Cu1 In1 Ru2 (P4/mmm) / ML-r2SCAN / first-moment Debye temperature 299 K
CoPdF6 (R-3) / ML-r2SCAN+U / first-moment Debye temperature 579 K
Ca$_2$MgH$_2$C$_2$O$_8$ (P-1) / ML-r2SCAN / first-moment Debye temperature 1278 K
Ga7 Ni3 (Im-3m) / ML-r2SCAN / first-moment Debye temperature 306 K